Estimates, from a fitted model

For each compound: ML-estimated phonon thermal conductivity [W m⁻¹ K⁻¹]; ML-estimated bulk modulus [GPa]; ML-estimated characteristic Debye temperature [K]
Ge0.78Sn0.22Te = 1.27 33.9 193
SiBiSe3 = 1.28 36.9 189
Na6Tl0.9K0.1Sb4 = 0.471 21.1 180
Nb0.8245Ce0.0255CoSb = 3.98 146 368
Cu0.63Ag0.37InTe2 = 2.05 39.0 179
Pb0.01Bi0.203Al0.087Sb1.7Te3 = 0.68 36.4 166
ErSSb = 3.89 75 250
NaYbP2O6 = 3.28 70 404
SiSb2Cd = 4.26 56 223
NbAlAu2 = 3.07 166 178
Li2Ni3S2 = 4.01 78 355
InGeH3 = 2.68 13.9 194
Rb4PbS3 = 0.69 17.0 142
Rb8NaAs16 = 0.478 18.0 168
Pb0.86Sn0.14O (space group Pnma) = 1.85 25.5 172
La2Ge = 2.51 49.9 211
Nd0.765Li0.085Fe4Sb12 = 1.19 91 301
Ca10Mn2Ga3Sb11 = 1.17 43.8 243
CsCdAs = 1.23 23.7 169
CrGeS3 (space group R-3) = 6.1 41.1 297
CrSnTe3 = 1.54 33.2 181
Nb0.85Cu0.05Co0.95Sb = 3.70 148 352
SrCd2Ga2Sb4 = 0.80 43.1 189